Learned estimates of DFT results (not calculations).

Calculations on LaPt2 deposited on GaP(001) with ML-DFT-r2SCAN yield an interfacial energy γ of 0.24 J m⁻².

With ML-r²SCAN+rVV10, we obtain for monolayer PtTe2 on Y(10-10) an unrelaxed work of adhesion of 2.87 J m⁻².

With ML-DFT-r2SCAN, we obtain for RhGaSn (F-43m) a free-carrier plasma frequency of 7.61 eV.

With ML-r²SCAN with HSE06 band edges, we obtain for a F_O center in RaLu2O4 (Pnma) (remark: further charges may be stable) a (+/0) donor level above the valence band of 4.68 eV.

With ML-r²SCAN+rVV10, we obtain for ScNiSb(100)/hexagonal GaN(10-10) (remark: this method failed a lab check) a separation work of 1.92 J m⁻².

Calculations on a Li_Mg center in ordered Mg0.25Zn0.75S (P-43m) (defect formation energy minimized over growth conditions) with ML-r²SCAN with HSE06 band edges (remark: further charges may be stable) yield a formation energy (E_F = E_g/2) of -0.07 eV.

With ML-HSE06+SOC, we obtain for the interface of In0.0625Al0.9375As0.25Sb0.75 with Al0.375In0.625As on InP(001) (remark: this method failed a lab check) a valence-band edge of In0.0625Al0.9375As0.25Sb0.75 above that of In0.625Al0.375As of 0.49 eV.

With ML-r²SCAN+rVV10, we obtain for TlGa3P4 (P-43m) (temperature: 300) a Tr(κ_L)/3 of the isotopically pure material at 300 K (BTE, r2SCAN functional) of 31.3 W/m-K.

Calculations on Ca4AuSb3 (P21/c) with ML-DFT-PBEsol yield a G of 23.2 GPa.

Calculations on SrZn3O4 (P-62c) with ML-DFT-r2SCAN yield an enthalpy of formation of -1.91 eV atom⁻¹.

Calculations on the interface between RuSb and a-ZrO2 with ML-DFT-r2SCAN (remark: a learned potential made the glass) yield an unrelaxed W_sep of 0.19 J m⁻².

With ML-r²SCAN with hybrid band edges, we obtain for amorphous Si0.7Ti0.3O2 on GaAs (remark: a learned potential made the glass; this method failed a lab check) a conduction band offset (Si0.7Ti0.3O2 relative to GaAs) of 1.94 eV.

Calculations on melt-quenched amorphous Al-Si-Mg-O (cation ratio Al:Si:Mg = 41:34:25) with ML-DFT-r2SCAN (remark: a learned potential made the glass) yield a formation energy E_f of -3.00 eV atom⁻¹.

Calculations on a Va_O⁰ center in HfV(BO3)2 (R-3) (O-rich limit) with ML-r²SCAN+U yield an energy of formation of 7.06 eV.

With an ML model of a learned potential, we obtain for melt-quenched amorphous aluminum-germanium-antimony-tellurium (3 at.% Al, 9 at.% Ge, 21 at.% Sb and 67 at.% Te) a volumetric mass density of 5.77 g/cc.

With ML-r²SCAN+rVV10, we obtain for Mo(110) on SnO2-ended BaSnO3(001) (cubic perovskite structure) (remark: this method failed a lab check) an ideal work of separation (W_sep) of 2.76 J m⁻².